## hexagonal NbN(10-10)/Ge4As2Te7(0001) interface
ML-r2SCAN+rVV10 with HSE06 band edges results
remark: this method failed a lab check
electron barrier: 0.46 eV

## CdTe(110) covered by Mg3Sb2(01-11)
ML-r2SCAN+rVV10 with HSE06 band edges results
valence offset (film less substrate): 0.85 eV

## melt-quenched amorphous (Al2O3)0.538(PbO)0.308(ZnO)0.154
ML-r2SCAN with HSE06's shift results
remark: a learned potential made the glass; this method failed a lab check
predicted Tauc gap: 3.95 eV

## NpCdNi2Mo2O12 in No. 2
ML-HSE06, on the structure from r2SCAN+U results
electronic permittivity: 4.21

## melt-quenched amorphous Ga9Ge6As23Se24S38
an ML model of a learned potential results
density: 3.54 g/cm³

## In3Mo2S7 in No. 36
ML-r2SCAN results
electronic permittivity by r2SCAN: 10.1

## β-AlGaO3/β-Al1.5Ga0.5O3 on β-Al0.75Ga1.25O3(010)
an ML model of a dielectric-dependent hybrid+SOC results
remark: this method failed a lab check
hole barrier from the first layer into the second: 0.13 eV

## Ca4Bi2O(001) covered by hexagonal GaN(10-10)
ML-r2SCAN+rVV10 with HSE06 band edges results
valence offset (film less substrate): -2.51 eV

## CsNaWS4 in No. 62
ML-HSE06+D3 results
predicted band gap: 2.79 eV

## LaY0.25Al0.75O3–Ag0.5K0.5NbO3 heterointerface (substrate: SrTiO3(001))
an ML model of a dielectric-dependent hybrid+SOC results
remark: this method failed a lab check
electron barrier from the first layer into the second: -3.28 eV

## Ba-I, dilute Al impurity
ML-r2SCAN results
heat of solution from its element: 0.24 eV

## C11H21NO7 in No. 4, one nitrogen and one hydrogen atom with their lattice sites swapped, charge: 0
ML-r2SCAN results
energy to exchange two nearby atoms: 0.46 eV